Output of a DFT surrogate for possibly hypothetical materials.

With ML-r2SCAN, we obtain for a neutral Na vacancy in Na3Sc3Zn8Se8S6 (I-42d) (Na-rich) an energy of formation of 3.16 eV.